Learned estimates of DFT results:

Calculations on Pm-3m TmMg(110) on P-3m1 CaCd2P2(0001) with ML-r2SCAN+rVV10 with HSE06 band edges (remark: this method failed a lab check; 4f levels left out) yield a Schottky barrier to the conduction band of 0.6 eV.
With ML-r2SCAN+rVV10 with HSE06 band edges, we obtain for TiSe2(0001) [P-3m1] on top of SrZn2As2(0001) [P-3m1] (remark: this method failed a lab check) a Schottky barrier to the conduction band of 1.2 eV.
With ML-r2SCAN+rVV10 with HSE06 band edges, we obtain for La2BiO2(103) [I4/mmm] on top of PbF4(001) [I4/mmm] (remark: this method failed a lab check) a Schottky barrier to the conduction band of -0.1 eV.
Calculations on I4/mmm NbPd3(101) on R-3 SbI3(01-12) with ML-r2SCAN+rVV10 with HSE06 band edges (remark: this method failed a lab check) yield a Schottky barrier to the conduction band of 0.9 eV.
With ML-r2SCAN+rVV10 with HSE06 band edges, we obtain for Ru(0001) [P63/mmc] on top of AlGaN2(010) [Pmc21] [wurtzite (10-10)] (remark: this method failed a lab check) a Schottky barrier to the conduction band of 2.2 eV.
Calculations on TiRu(110) [Pm-3m] on top of MgAl2C2(0001) [P-3m1] with ML-r2SCAN+rVV10 with HSE06 band edges (remark: this method failed a lab check) yield a Schottky barrier to the conduction band of 1.5 eV.
Calculations on CoSi(110) [P213] on top of Ca3PN(110) [Pm-3m] with ML-r2SCAN+rVV10 with HSE06 band edges (remark: this method failed a lab check) yield a Schottky barrier to the conduction band of 1.4 eV.
Calculations on P63/mmc AlTi4N3(0001) on Cc Cu2GeSe3(010) with ML-r2SCAN+rVV10 with HSE06 band edges (remark: this method failed a lab check) yield a Schottky barrier to the conduction band of -0.2 eV.
Calculations on Pbcn W2C(010) on P-4m2 Si3Ge(110) [diamond structure (100)] with ML-r2SCAN+rVV10 with HSE06 band edges (remark: this method failed a lab check) yield a Schottky barrier to the conduction band of 0.4 eV.
Calculations on Pm-3m RuAl(110) on R-3 CaSnF6(01-12) with ML-r2SCAN+rVV10 with HSE06 band edges (remark: this method failed a lab check) yield a Schottky barrier to the conduction band of 1.2 eV.
With ML-r2SCAN+rVV10 with HSE06 band edges, we obtain for CoGe2(111) [Cmce] on top of CuSiSe2(101) [I-42d] (remark: this method failed a lab check) a Schottky barrier to the conduction band of 1.2 eV.
With ML-r2SCAN+rVV10 with HSE06 band edges, we obtain for Au(111) [Fm-3m] on top of CsICl2(11-20) [R-3m] (remark: this method failed a lab check) a Schottky barrier to the conduction band of 1.4 eV.
Calculations on TiIr3(110) [Pm-3m] on top of Ta3N5(001) [Cmcm] with ML-r2SCAN+rVV10 with HSE06 band edges (remark: this method failed a lab check) yield a Schottky barrier to the conduction band of 0.4 eV.
Calculations on Fm-3m ZrC(100) on Pnnm InS(100) with ML-r2SCAN+rVV10 with HSE06 band edges (remark: this method failed a lab check) yield a Schottky barrier to the conduction band of -0.1 eV.
With ML-r2SCAN+rVV10 with HSE06 band edges, we obtain for TiAl3(001) [I4/mmm] on top of BaBiO3(010) [C2/m] (remark: this method failed a lab check) a Schottky barrier to the conduction band of -0.4 eV.
Calculations on NiSb2(101) [Pnnm] on top of HfO2(111) [P21/c] with ML-r2SCAN+rVV10 with HSE06 band edges (remark: this method failed a lab check) yield a Schottky barrier to the conduction band of 2.1 eV.